# Values estimated by a neural network for real and hypothetical materials

a-Al2O3 with an Os3Ir metal gate
functional: ML-r2SCAN
remark: a learned potential made the glass; this method failed a lab check
EWF: 4.70 eV

a-HfO2 with a crystalline W3TaN4 metal gate
functional: ML-r2SCAN
remark: a learned potential made the glass; this method failed a lab check
EWF: 4.75 eV

a-ZrO2 with a crystalline V3GaC4 metal gate
functional: ML-r2SCAN
remark: a learned potential made the glass; this method failed a lab check
EWF: 4.27 eV

a-SiO2 with a BaHf metal gate
functional: ML-r2SCAN
remark: a learned potential made the glass; this method failed a lab check
EWF: 2.79 eV